Calculated results with some random noise added

At the approximate HSE06 level, the Sn_{Hf}–C_{O} pair in m-hafnium oxide shows an E_bind for (C_{O}-Sn_{Hf})²⁺ formed from C_{O}²⁺ + Sn_{Hf}⁰ (energy released on pairing) of 1.81 eV.